ML estimates (not calculations)

Q: What does ML-DFT-r2SCAN give for TcCuZnZrO<sub>6</sub> in C2/c?
A: The slope of E<sub>g</sub> versus pressure is -2 meV/GPa.

Task: estimate the ML-DFT-r2SCAN result for Si<sub>2</sub>MnPd in Fm-3m.
Answer: DOS(E<sub>F</sub>) (with SOC) 0.348 per eV per atom

Task: estimate the ML-r2SCAN shifted to the HSE06 gap result for GaAs<sub>2</sub>Se<sub>2</sub>S in P2<sub>1</sub>/c.
Answer: direct absorption onset at α = 1 μm⁻¹ 2.13 eV

Q: What does ML-r2SCAN+rVV10 shifted to the HSE06 gap give for Na2TiI3Cl3 in P2/c?
A: The RI at 589 nm (along c) is 2.66.

Q: What does ML-DFT-r2SCAN give for Np<sub>4</sub>PaSe<sub>10</sub> in I4/m?
A: The DOS(E<sub>F</sub>) (with SOC) is 0.463 per eV per atom.

Task: estimate the ML-r2SCAN+rVV10 result for Sn<sub>3</sub>Na<sub>2</sub>S<sub>4</sub> in R-3m.
Answer: vibrational Helmholtz energy A<sub>vib</sub> at 100 K 20.1 meV per atom

Task: estimate the ML-DFT-r2SCAN result for Ta2Nb2CdHgO12 in P-1.
Answer: Θ<sub>D</sub> from the first moment of the phonon DOS 667 K

Q: What does ML-DFT-r2SCAN give for Pt<sub>8</sub>MgLa<sub>3</sub> in R3m?
A: The unscreened Drude plasma energy is 3.17 eV.